Machine-learning estimates, not calculations

estimated HSE06 run on baddeleyite-type hafnium dioxide, interstitial Cu adjacent to an O self-interstitial (Cu(i)–O(i)) (remark: shallow levels aren't counted) finished: (1-/0) defect level below the bottom of the conduction band = 2.73 eV
estimated HSE06 run on 4H-carborundum, Ag at the Si position adjacent to Pt at the C position (AgSi–PtC) finished: binding energy E_b (energy cost of separating the pair) for (Ag(Si)–Pt(C))^2+ formed from Ag(Si)^0 + Pt(C)^2+ = 3.1 eV
estimated HSE06 run on monoclinic ZrO2 (P21/c), Sc on Zr's site next to interstitial Cr (remark: shallow levels aren't counted) finished: (2-/1-) defect level below the bottom of the conduction band = 0.2 eV